Surrogate-model predictions

{"formula": "ZrTe3(001)/NbP(001) junction", "xc": "surrogate r2SCAN+rVV10", "work of separation W_sep [J m-2]": 2.2}